Estimates from a network trained on simulations for known or invented materials:

ML-DFT-LDA run on CaSi6Ni10B2Ru3 (Cmm2) finished: K0 = 224 GPa
ML-G0W0 with spin-orbit coupling run on Rb3Li2Mg4Re3O17 (C2) finished: predicted band-gap energy = 4.60 eV
ML-r²SCAN+D4 run on Fe4Ta7SbF48 (1-11) surface (P1) finished: surface energy γ = 0.24 J/m^2
ML-r2SCAN meta-GGA run on Zr3Ti3GaFe6Cu4Ge (P4mm) finished: free-carrier plasma frequency = 2.75 eV
ML-r²SCAN with HSE06 band edges run on Mg2ZnN2 (I4/mmm), Mg_Zn defect, in the growth regime where the defect forms most readily (remark: further charges may be stable) finished: formation energy with the Fermi level at midgap = 1.27 eV
ML-r²SCAN+rVV10 run on Fdd2 PtF4(010) on I41md NbP(101) (remark: this method failed a lab check) finished: interfacial work of separation = 3.93 J/m^2
ML-DD-RSH-CAM run on thortveitite-type thulium pyrosilicate, O_Si defect (remark: further charges may be stable; 4f levels left out) finished: donor level (+/0) above Ev = 3.26 eV
ML-r²SCAN+U run on CsVO2 (C2/m), evaluated at temperature T = 300 K finished: kL (no isotope scattering) = 3.8 W/m-K
ML-r²SCAN+rVV10 run on non-crystalline 57.1HfO2–28.6Al2O3–14.3La2O3 (mol%) (remark: a learned potential made the glass) finished: E = 125 GPa
ML-r²SCAN+rVV10 run on cubic ErNiSb (110) deposited on tetragonal CdZnTe2 (100) [zincblende (110)] (remark: this method failed a lab check) finished: interfacial work of separation = 1.58 J/m^2
ML-r2SCAN meta-GGA run on Ni3B/β-Ga2O3 (001) finished: areal energy density of the interface = 1.92 J/m^2
ML-HSE06 hybrid DFT run on KZnP (P4/nmm), Zn_P defect (remark: further charges may be stable) finished: acceptor level (0/-) above Ev = 1.08 eV